Estimated by a model fitted to DFT

formula; case; theory; remark; (-1/-2) level measured from the valence band maximum [eV]
polar orthorhombic HfO2; B_Hf-Zr_Hf complex; ML-predicted HSE06; shallow levels aren't counted; 5.3